{"compound": "AlAs0.6875Sb0.3125/Cd0.6875Mg0.3125S0.875Se0.125 on InP(001)", "method": "ML-HSE06 with spin–orbit coupling", "remark": "this method failed a lab check", "electron barrier from the first layer into the second [eV]": -0.65}
{"compound": "In0.375Al0.625P/InAs on InP(001)", "method": "ML-HSE06 with spin–orbit coupling", "remark": "this method failed a lab check", "electron barrier from the first layer into the second [eV]": -0.71}
{"compound": "ZnSe/ZnS0.1875Se0.8125 on GaSb(001)", "method": "ML-HSE06 with spin–orbit coupling", "remark": "this method failed a lab check", "electron barrier from the first layer into the second [eV]": 0.02}
{"compound": "Al0.875Ga0.125Sb–In0.5625Al0.4375As0.875Sb0.125 heterointerface, strained to InAs (001)", "method": "ML-HSE06 with spin–orbit coupling", "remark": "this method failed a lab check", "electron barrier from the first layer into the second [eV]": -0.84}
{"compound": "InP–AlAs0.1875Sb0.8125 heterointerface, strained to InAs0.5625Sb0.4375 (001)", "method": "ML-HSE06 with spin–orbit coupling", "remark": "this method failed a lab check", "electron barrier from the first layer into the second [eV]": 0.86}
{"compound": "In0.5Ga0.5As0.8125P0.1875–Al0.125Ga0.875As0.6875Sb0.3125 heterointerface, strained to InP (001)", "method": "ML-HSE06 with spin–orbit coupling", "remark": "this method failed a lab check", "electron barrier from the first layer into the second [eV]": 0.32}
{"compound": "Si0.125Ge0.875–Si0.9375Ge0.0625 heterointerface, strained to Si0.5Ge0.5 (001)", "method": "ML-HSE06 with spin–orbit coupling", "remark": "this method failed a lab check", "electron barrier from the first layer into the second [eV]": -0.60}
{"compound": "GaAs0.5Sb0.5–AlP heterointerface, strained to GaAs (110)", "method": "ML-HSE06 with spin–orbit coupling", "remark": "this method failed a lab check", "electron barrier from the first layer into the second [eV]": -0.19}
{"compound": "GaAs0.75P0.25–Si heterointerface, strained to GaAs (110)", "method": "ML-HSE06 with spin–orbit coupling", "remark": "this method failed a lab check", "electron barrier from the first layer into the second [eV]": -0.49}
{"compound": "In0.1875Ga0.8125As0.125Sb0.875–InAs0.5625Sb0.4375 heterointerface, strained to Al0.8125Ga0.1875Sb (001)", "method": "ML-HSE06 with spin–orbit coupling", "remark": "this method failed a lab check", "electron barrier from the first layer into the second [eV]": -0.41}
{"compound": "Si0.28125Ge0.71875–Ge0.90625Sn0.09375 heterointerface, strained to Si0.5Ge0.5 (001)", "method": "ML-HSE06 with spin–orbit coupling", "remark": "this method failed a lab check", "electron barrier from the first layer into the second [eV]": 0.00}
{"compound": "AlAs0.875P0.125–In0.5Ga0.5As heterointerface, strained to In0.625Ga0.375P (001)", "method": "ML-HSE06 with spin–orbit coupling", "remark": "this method failed a lab check", "electron barrier from the first layer into the second [eV]": -0.43}
{"compound": "AlAs0.25Sb0.75–Al0.5Ga0.5As0.25Sb0.75 heterointerface, strained to InP (001)", "method": "ML-HSE06 with spin–orbit coupling", "remark": "this method failed a lab check", "electron barrier from the first layer into the second [eV]": 0.14}
{"compound": "InP–In0.1875Ga0.8125Sb heterointerface, strained to InP (001)", "method": "ML-HSE06 with spin–orbit coupling", "remark": "this method failed a lab check", "electron barrier from the first layer into the second [eV]": 0.42}
{"compound": "GaAs0.6875Sb0.3125–In0.5625Ga0.4375P heterointerface, strained to GaAs (001)", "method": "ML-HSE06 with spin–orbit coupling", "remark": "this method failed a lab check", "electron barrier from the first layer into the second [eV]": 0.05}
{"compound": "In0.3125Al0.3125Ga0.375As0.75Sb0.25–AlAs0.25Sb0.75 heterointerface, strained to GaSb (001)", "method": "ML-HSE06 with spin–orbit coupling", "remark": "this method failed a lab check", "electron barrier from the first layer into the second [eV]": 0.72}
{"compound": "In0.125Ga0.875As–Al0.25Ga0.75As0.9375P0.0625 heterointerface, strained to InP (110)", "method": "ML-HSE06 with spin–orbit coupling", "remark": "this method failed a lab check", "electron barrier from the first layer into the second [eV]": 0.28}
{"compound": "Al0.3125Ga0.6875N–In0.25Al0.75N heterointerface, strained to GaN (0001)", "method": "ML-HSE06 with spin–orbit coupling", "remark": "this method failed a lab check", "electron barrier from the first layer into the second [eV]": -0.30}
{"compound": "In0.375Ga0.625Sb/In0.25Al0.4375Ga0.3125Sb on InAs(001)", "method": "ML-HSE06 with spin–orbit coupling", "remark": "this method failed a lab check", "electron barrier from the first layer into the second [eV]": 0.46}
{"compound": "Hg0.6875Cd0.3125Te/Zn0.0625Cd0.9375Te on CdTe(110)", "method": "ML-HSE06 with spin–orbit coupling", "remark": "this method failed a lab check", "electron barrier from the first layer into the second [eV]": 0.83}
{"compound": "In0.875Ga0.125As–AlAs0.25Sb0.75 heterointerface, strained to GaAs0.5P0.5 (110)", "method": "ML-HSE06 with spin–orbit coupling", "remark": "this method failed a lab check", "electron barrier from the first layer into the second [eV]": 0.33}
{"compound": "In0.6875Al0.3125P–In0.25Ga0.75Sb0.625P0.375 heterointerface, strained to GaAs (110)", "method": "ML-HSE06 with spin–orbit coupling", "remark": "this method failed a lab check", "electron barrier from the first layer into the second [eV]": -0.18}
{"compound": "Al0.4375Ga0.5625N–Mg0.125Cd0.1875Zn0.6875O heterointerface, strained to GaN (0001)", "method": "ML-HSE06 with spin–orbit coupling", "remark": "this method failed a lab check", "electron barrier from the first layer into the second [eV]": -1.17}
{"compound": "GaAs0.875P0.125/AlAs on Ge(001)", "method": "ML-HSE06 with spin–orbit coupling", "remark": "this method failed a lab check", "electron barrier from the first layer into the second [eV]": 0.01}
{"compound": "Al0.4375Ga0.5625As/Zn0.1875Mg0.8125S on GaAs(001)", "method": "ML-HSE06 with spin–orbit coupling", "remark": "this method failed a lab check", "electron barrier from the first layer into the second [eV]": -0.05}
{"compound": "GaSb–In0.25Al0.75As0.1875Sb0.8125 heterointerface, strained to In0.49Ga0.51As (001)", "method": "ML-HSE06 with spin–orbit coupling", "remark": "this method failed a lab check", "electron barrier from the first layer into the second [eV]": -0.05}
{"compound": "In0.25Ga0.75As–In0.3125Ga0.6875As heterointerface, strained to GaAs (001)", "method": "ML-HSE06 with spin–orbit coupling", "remark": "this method failed a lab check", "electron barrier from the first layer into the second [eV]": -0.05}
{"compound": "Cd0.5Mg0.5Te–Hg0.3125Cd0.6875S0.0625Te0.9375 heterointerface, strained to InSb (110)", "method": "ML-HSE06 with spin–orbit coupling", "remark": "this method failed a lab check", "electron barrier from the first layer into the second [eV]": -0.95}
{"compound": "Al0.625Ga0.375N–In0.25Al0.5625Ga0.1875N heterointerface, strained to AlN (0001)", "method": "ML-HSE06 with spin–orbit coupling", "remark": "this method failed a lab check", "electron barrier from the first layer into the second [eV]": -0.98}
{"compound": "GaP/In0.8125Al0.1875As0.8125Sb0.1875 on AlSb(001)", "method": "ML-HSE06 with spin–orbit coupling", "remark": "this method failed a lab check", "electron barrier from the first layer into the second [eV]": 0.00}
{"compound": "In0.4375Ga0.5625As0.6875P0.3125/AlP on GaAs(001)", "method": "ML-HSE06 with spin–orbit coupling", "remark": "this method failed a lab check", "electron barrier from the first layer into the second [eV]": -0.15}
{"compound": "In0.5Ga0.5As–In0.75Ga0.25As heterointerface, strained to AlAs0.125Sb0.875 (001)", "method": "ML-HSE06 with spin–orbit coupling", "remark": "this method failed a lab check", "electron barrier from the first layer into the second [eV]": -0.08}